* F6InLiSi [P312, trigonal]: ML-r2SCAN meta-GGA average electron effective mass 0.90 m_0
* Sm10Te19 [P42/n]: ML-HSE06 hybrid DFT (remark: 4f levels left out) predicted VBM–CBM gap 0.03 eV